1. calcium magnesium silicide (Pnma, #62), B on the Si site, at the defect's most favorable μ limit: ML-r2SCAN with HSE06 band edges (remark: further charges may be stable) formation energy ΔEf with the Fermi level at the center of the bandgap 1.66 eV